Neural-network predictions for real and hypothetical materials (not calculations):

| Formula | Symmetry | Case | Method | Remark | Result |
|---|---|---|---|---|---|
| SmSnMn | P-62m | Mn_{i} migration, path: the easiest | ML-r²SCAN on a learned potential's paths | - | E_m 0.65 eV |
| UO_x-inserted amorphous SiO2/HfO2 at a cation dose of 10.9×10¹⁴ cm⁻² | - | - | ML-DFT (r2SCAN) | a learned potential made the glass; this method failed a lab check; the HfO2 is largely crystalline | ΔVt -0.257 V |
| NaHfSe2 | P6/mmm | - | ML-DFT (r2SCAN) | - | bulk modulus K 55 GPa |
| Sr3SmRhO6 | R-3c | O vacancy migration, ion charge: -2, path: the easiest | ML-r²SCAN on a learned potential's paths | - | E_m 0.94 eV |
| ScMo2N4 | Pnnm | (111) surface | ML-RPBE | - | RPBE ΔE_ads(*H) -1.02 eV |
| LaFe3Sn (100) | Imma | - | ML-RPBE | - | RPBE ΔE_ads(*H) -0.69 eV |
| Ni(111) bonded to Mo-terminated tungsten carbide-structured MoC(0001) | - | - | ML-r²SCAN+rVV10 | this method failed a lab check | interfacial cleavage energy 5.02 J/m^2 |
| Th3W4N12 | Pna21 | - | ML-DFT (r2SCAN) | - | estimated electronic band gap 1.23 eV |